Predictions of a model fitted to DFT for real and hypothetical materials (not simulated directly).

Mg2Pt in Fm-3m, (100) facet | ML-r2SCAN | work function 3.71 eV
Li(111)/ScAlN2(100) [wurtzite (11-20)] | ML-r²SCAN+rVV10 (remark: this method failed a lab check) | work of separation W_sep 1.58 J m-2